Estimated by a model fitted to DFT

α-quartz SiO2, nearest-neighbour pair of substitutional Ga on the Si site and one Na atom in place of a host Si atom by surrogate HSE06 → fixed-charge binding energy (q = -3) -0.94 eV